Predictions of a model fitted to DFT for possibly hypothetical materials.

[ML-DD-RSH-CAM] MgP2 (space group P43212), Si dopant on a P site (remark: further charges may be stable): (1-/0) defect level above the top of the valence band = 1.34 eV
[ML-r2SCAN+rVV10] 4H SiC(11-20) on Pmc21 AlGaN2(010) [wurtzite (10-10)] (remark: this method failed a lab check): work of separation = 3.49 J m⁻²
[ML-r2SCAN with hybrid band edges] amorphous B0.6Al0.4O1.5/Si (remark: a learned potential made the glass; this method failed a lab check): conduction band lineup (B0.6Al0.4O1.5 measured from Si) = 2.64 eV
[ML-r2SCAN+rVV10] Ca2LaSi5 (space group Fdd2): formation energy = -0.56 eV atom⁻¹
[ML-r2SCAN+rVV10] C12H12N4S8P2Zn2 (space group P21/c): electron effective mass m* = 6.3 mₑ
[ML-r2SCAN] C2H4Li2N2O6S (space group P21/c) (remark: without LO-TO splitting): highest phonon wavenumber at q = 0 (without LO–TO splitting) = 3596 cm^-1
[ML-r2SCAN+rVV10 with HSE06 band edges] ScSbSe3 (space group P21/m), Nb dopant on a Sb site (remark: further charges may be stable): (1-/0) defect level above the top of the valence band = 0.67 eV
[ML-r2SCAN] Ca2ZnN2 (space group Cmc21): rigidity modulus = 52 GPa
[ML-r2SCAN+rVV10] film of VH2(111) on cubic GaN(110) (remark: this method failed a lab check): work of separation = 1.56 J m⁻²
[ML-r2SCAN] Ge3Ir2Se3 (space group R-3): directionally averaged lattice thermal conductivity κ_l at 300 K for a monoisotopic composition (Peierls–Boltzmann equation, r2SCAN) = 11.0 W m-1 K-1
[ML-DD-RSH-CAM] Y3O4Cl (space group Pca21), O vacancy (remark: further charges may be stable): (1-/0) defect level above the top of the valence band = 6.51 eV
[ML-r2SCAN+rVV10] Pr4EuN5 (space group R-3m): Drude plasma frequency = 1.04 eV
[ML-PBEsol] Mg3Bi6TeO14 (space group Pca21): formation energy = -1.57 eV atom⁻¹
[ML-r2SCAN] Ba5In2Mg (space group I4/mcm): predicted VBM–CBM gap = 0.00 eV
[ML-r2SCAN+rVV10] strontium aluminum oxynitride glass (Sr0.9Al0.1O0.525N0.35) (remark: a learned potential made the glass): mass density ρ_m = 4.14 g/cm³
[ML-r2SCAN] Nb (space group P4132), single gold impurity atom: solution enthalpy referenced to the pure solute element = -0.88 eV
[ML-r2SCAN+rVV10 with HSE06 band edges] Re(0001)/quartz-structured SiO2(0001) interface: electron barrier height = 2.68 eV
[ML-r2SCAN] ZrS (space group P-31m): average linear thermal expansion coefficient at 300 K = 9.1 ppm/°C
[ML-r2SCAN] Tl2Pb2Ge2O7 (space group P-3m1): hole eff. mass = 2.39 mₑ
[ML-HSEsol] Ag8Ga7SbO8S8 (space group P1): formation energy = -0.91 eV atom⁻¹
[ML-HSE06] Zn13InAsS13 (space group R3): optical dielectric constant = 5.48
[ML-r2SCAN] Cd3In8HgS16 (space group P-4): ε_s = 11.3
[ML-r2SCAN+rVV10] film of As2Te3(100) on trigonal La2O3(0001) (remark: this method failed a lab check): work of separation = 0.32 J m⁻²
[ML-r2SCAN with HSE06 band edges] SrAl2ThO6 (space group I4/mmm), Nb dopant on a Th site (remark: further charges may be stable): (0/1+) defect level above the top of the valence band = 3.40 eV